These calculated values have been blurred a little, so none is exact

| Compound | Space group | Case | Theory | Pairing energy for neutral defects (positive means attraction) [eV] |
|---|---|---|---|---|
| HfO2 (hafnium(IV) oxide) | Pca21 | (Sc_Hf–H_i) defect complex | approximate HSE06 | 5.34 |